{"formula": "Sb(0001) on Al-ended Ti3AlC2(0001) (312 MAX structure)", "xc": "ML-r²SCAN+rVV10", "remark": "this method failed a lab check", "ideal work of separation [J/m^2]": 0.84}
{"formula": "Rb2 S3 Th1", "sg": "C2/m", "xc": "ML-r²SCAN+rVV10", "effective hole mass [mₑ]": 3.5}
{"formula": "amorphous Hf63Ni37 oxynitride with 27% N", "xc": "ML-DFT (r2SCAN)", "remark": "a learned potential made the glass", "static dielectric constant": 20.8}
{"formula": "Cu1 P1 Pb6 S4 Se3", "sg": "P1", "case": "(1-10) surface plane, from the bulk band edges", "xc": "ML-hybrid DFT (HSE06)", "E_vac − E_VBM [eV]": 4.95}